VScNiGa (F-43m) by ML-r2SCAN => ΔE_f -0.43 eV/atom
RhAsS (P-42m, No. 111) by ML-r2SCAN+rVV10 => ΔE_f -0.68 eV/atom